According to ML-r²SCAN+U, NiCu$_8$Zn$_7$O$_{16}$ (Fmm2, No. 42) has a magnetisation of 0.03 T.

At the ML-r²SCAN+rVV10 level, La$_2$Cr$_2$As$_5$ (P$\bar{1}$, No. 2) shows a magnetisation of 0.01 T.

According to ML-r²SCAN+U, Mo$_3$Ca$_2$Na$_2$O$_{12}$ (P$\bar{1}$, No. 2) has a magnetisation of 0.00 T.

According to ML-r²SCAN+U, TaTi$_2$Cu$_4$BiO$_{12}$ (P1, No. 1) has a magnetisation of 0.00 T.

At the ML-r2SCAN level, Rh$_3$Pd$_3$Ni$_4$V$_{42}$ (C2/m, No. 12) shows a magnetisation of 0.03 T.

According to ML-r2SCAN, Cr$_7$Zn$_5$O$_{16}$ (Cmm2, No. 35) has a magnetisation of 0.48 T.

According to ML-r2SCAN, Ag$_7$Rh$_4$Ni (P$\bar{3}$m1, No. 164) has a magnetisation of 0.07 T.

At the ML-r2SCAN level, MnLiGe$_2$ (P4/mmm, No. 123) shows a magnetisation of 0.00 T.